Estimated by a model fitted to DFT

monoclinic HfO2 in P21/c, interstitial Cr next to interstitial O by estimated HSE06 hybrid DFT (remark: shallow levels aren't counted) -> (+/2+) defect level below the bottom of the conduction band 3.6 eV
ZnTe in F-43m, Mo migration by the interstitial mechanism, zinc-blende, charge 0 by estimated r2SCAN meta-GGA -> migration barrier 0.97 eV
zircon-type ZrSiO$_4$, antimony diffusing interstitially, -1 charge state by estimated r2SCAN meta-GGA -> migration barrier 0.51 eV
antiferrodistortive SrTiO$_3$, carbon-silicon pair (C$_\text{O}$–Si$_\text{Sr}$) by ML-HSE06 hybrid DFT (remark: shallow levels aren't counted) -> (0/2+) defect level above the top of the valence band 2.78 eV
cubic Y2O3 in Ia-3, C on O's site next to Ca on Y's site by ML-estimated HSE06 hybrid DFT -> pair binding energy (isolated defects minus complex) for (C$_\text{O}$-Ca$_\text{Y}$)$^{•••}$ from C$_\text{O}^{••••}$ + Ca$_\text{Y}$′ 1.76 eV
diamond (C), barium-silicon pair (Ba$_\text{C}$–Si$_\text{C}$) by ML-HSE06 hybrid DFT (remark: shallow levels aren't counted) -> (0/+) defect level above the top of the valence band 0.95 eV
ordered Hf$_{0.5}$Zr$_{0.5}$O$_2$ in Pc, No. 7, antimony-oxygen pair (Sb$_\text{Zr}$–O$_\text{i}$), ordered alloy structure by estimated HSE06 hybrid DFT (remark: shallow levels aren't counted) -> (−/+) defect level above the top of the valence band 2.07 eV
c-Si, sulfur-copper pair (S$_\text{Si}$–Cu$_\text{i}$) by ML-estimated HSE06 hybrid DFT (remark: shallow levels aren't counted) -> (0/+) defect level above the top of the valence band 0.83 eV
β-Si$_3$N$_4$, iron diffusing interstitially, +2 charge state by ML-predicted r2SCAN meta-GGA -> migration barrier 0.34 eV
4H-SiC in P6$_3$mc, No. 186, tellurium-fluorine pair (Te$_\text{Si}$–F$_\text{i}$) by ML-predicted HSE06 hybrid DFT (remark: shallow levels aren't counted) -> (−/+) defect level above the top of the valence band 2.65 eV
alpha-Al$_2$O$_3$ in R$\bar{3}$c, No. 167, silver-vacancy pair (Ag$_\text{Al}$–V$_\text{O}$) by ML-estimated HSE06 hybrid DFT -> pair binding energy (isolated defects minus complex) for Fermi energy at the conduction band edge 1.16 eV
MgO in Fm-3m, interstitial Cr next to interstitial F by ML-estimated HSE06 hybrid DFT -> pair binding energy (isolated defects minus complex) for (Cr$_\text{i}$-F$_\text{i}$)$^{×}$ from Cr$_\text{i}^{•}$ + F$_\text{i}$′ 0.77 eV
monoclinic ZrO$_2$, niobium-iron pair (Nb$_\text{Zr}$–Fe$_\text{i}$) by ML-HSE06 hybrid DFT (remark: shallow levels aren't counted) -> (−/0) defect level above the top of the valence band 4.39 eV
bulk 2H-WSe$_2$, iron diffusing interstitially, +2 charge state by estimated HSE06 hybrid DFT -> migration barrier 0.98 eV
2H-MoS$_2$, iodine-selenium pair (I$_\text{S}$–Se$_\text{S}$) by ML-estimated HSE06 hybrid DFT -> pair binding energy (isolated defects minus complex) for (I$_\text{S}$-Se$_\text{S}$)$^{•}$ from I$_\text{S}^{•}$ + Se$_\text{S}^{×}$ -0.08 eV
cubic Sc2O3 in Ia-3, Y on Sc's site next to Y on Sc's site by ML-predicted HSE06 hybrid DFT (remark: shallow levels aren't counted) -> (2−/0) defect level above the top of the valence band 5.59 eV
α-SnO in P4/nmm, No. 129, barium-potassium pair (Ba$_\text{Sn}$–K$_\text{Sn}$) by estimated HSE06 hybrid DFT -> pair binding energy (isolated defects minus complex) for Fermi energy at the conduction band edge 0.1 eV
bixbyite In$_2$O$_3$ in Ia$\bar{3}$, No. 206, silver-boron pair (Ag$_\text{In}$–B$_\text{In}$) by ML-predicted HSE06 hybrid DFT -> pair binding energy (isolated defects minus complex) for (Ag$_\text{In}$-B$_\text{In}$)′ from Ag$_\text{In}$′ + B$_\text{In}^{×}$ 0.55 eV
β-Ga$_2$O$_3$, nitrogen-chromium pair (N$_\text{O}$–Cr$_\text{i}$) by ML-predicted HSE06 hybrid DFT (remark: shallow levels aren't counted) -> (0/+) defect level above the top of the valence band 3.53 eV
zinc-blende AlAs in F-43m, Cu on Al's site next to interstitial F by ML-HSE06 hybrid DFT -> pair binding energy (isolated defects minus complex) for (Cu$_\text{Al}$-F$_\text{i}$)$^{•}$ from Cu$_\text{Al}^{×}$ + F$_\text{i}^{•}$ 0.35 eV
hexagonal La2O3 in P-3m1, N on O's site next to N on O's site by ML-estimated HSE06 hybrid DFT -> pair binding energy (isolated defects minus complex) for (N$_\text{O}$-N$_\text{O}$)$^{•}$ from N$_\text{O}^{×}$ + N$_\text{O}^{•}$ 1.74 eV
anatase TiO$_2$ in I4$_1$/amd, No. 141, tellurium-vacancy pair (Te$_\text{O}$–V$_\text{O}$) by estimated HSE06 hybrid DFT -> pair binding energy (isolated defects minus complex) for (Te$_\text{O}$-V$_\text{O}$)$^{••••••••}$ from Te$_\text{O}^{••••••}$ + V$_\text{O}^{••}$ -0.37 eV
BN in F-43m, S on N's site next to interstitial Co by ML-HSE06 hybrid DFT -> pair binding energy (isolated defects minus complex) for neutral pair from neutral constituents 1.9 eV
hexagonal GaN, silicon-vacancy pair (Si$_\text{Ga}$–V$_\text{Ga}$) by ML-HSE06 hybrid DFT -> pair binding energy (isolated defects minus complex) for (Si$_\text{Ga}$-V$_\text{Ga}$)′′ from Si$_\text{Ga}^{•}$ + V$_\text{Ga}$′′′ 1.57 eV